Surrogate-model predictions

Q: What does ML-predicted r²SCAN+rVV10 give for TiAl-terminated Ti$_{3}$AlN(111) (antiperovskite type) covered by Sc(0001) (remark: this method has passed no lab check, and failed one on pairs that react)?
A: The separation work is 3.38 J m⁻².

Q: What does ML-predicted r²SCAN+rVV10 give for Os(0001) on C-ended Ti3AlC(111) (antiperovskite structure) (remark: this method has passed no lab check, and failed one on pairs that react)?
A: The separation work is 5.76 J m⁻².